Estimates for ideal, clean interfaces

Compound  Method  Remark  W_sep [J/m²]
Ba3P2O8(0001)/SiGe(110) stack  estimated r2SCAN+rVV10  -  0.32
Al(100)/Ar(100) stack  estimated r2SCAN+rVV10  this method failed a lab check: work of separation  0.16
RuAl(110) on Ga2O3(100) (β-gallia structure)  estimated r2SCAN+rVV10  this method failed a lab check: a work of adhesion's change between two substrates  1.15
V3Sb(100)/ZnWO4(010) stack  estimated r2SCAN+rVV10  this method failed a lab check: work of separation  1.94